Surrogate-model predictions

| crystal | method | remark | work of separation W_sep [J/m2] |
|---|---|---|---|
| Ni₃Ge(110) [Pm-3m] on top of indium fluoride (0001) [R-3c] | ML-r2SCAN+rVV10 | this method failed a lab check: work of separation | 1.32 |
| molybdenum disulfide (0001) [R3m] on top of SrIn₂P₂(0001) [P6₃/mmc] | ML-r2SCAN+rVV10 | - | 0.62 |
| Fe₃Al₂Si₄(001) [Cmcm] on top of zinc sulfide (10-10) [P6₃mc] [4H polytype] | ML-r2SCAN+rVV10 | this method failed a lab check: work of separation | 1.55 |
| LaRh(001) [Cmcm] on top of silver phosphate (100) [P-43n] | ML-r2SCAN+rVV10 | this method failed a lab check: work of separation | 2.79 |
| zirconium(10-10) [P6₃/mmc] on top of hafnium carbide (100) [Fm-3m] | ML-r2SCAN+rVV10 | - | 3.29 |
| lanthanum(001)–scheelite-type calcium molybdate (001) interface | ML-r2SCAN+rVV10 | this method failed a lab check: a work of adhesion's change between two substrates | 1.59 |
| P4/nmm CuMnAs(100) on Cmcm NiB(110) | ML-r2SCAN+rVV10 | - | 2.84 |
| dihafnium sulfide (10-12) [P6₃/mmc] on top of neodymium oxide (0001) [P-3m1] | ML-r2SCAN+rVV10 | this method failed a lab check: work of separation | 1.91 |
| gold(100) [Fm-3m] on top of zinc orthostannate (010) [Imma] [spinel (110)] | ML-r2SCAN+rVV10 | this method failed a lab check: work of separation | 1.51 |
| Nb₃B₂(100) [P4/mbm] on top of thulium(10-10) [P6₃/mmc] | ML-r2SCAN+rVV10 | - | 3.57 |
| HoHg(111) [Pm-3m] on top of gallium antimonide (110) [F-43m] | ML-r2SCAN+rVV10 | this method failed a lab check: work of separation | 1.87 |
| titanium hydride (101) [I4/mmm] on top of titanium nitride (100) [Fm-3m] | ML-r2SCAN+rVV10 | - | 1.45 |
| krypton difluoride (101) [I4/mmm] on top of HZO(001) [P-1] [baddeleyite (001)] | ML-r2SCAN+rVV10 | - | 1.15 |
| lanthanum(0001) [P6₃/mmc] on top of dicobalt boride (101) [I4/mcm] | ML-r2SCAN+rVV10 | - | 3.56 |
| ScAuSn(110) [F-43m] on top of copper indium sulfide (110) [I-42d] | ML-r2SCAN+rVV10 | - | 1.39 |
| zirconium tritelluride (001) [P2₁/m] on top of SrTl(111) [Pm-3m] | ML-r2SCAN+rVV10 | - | 1.15 |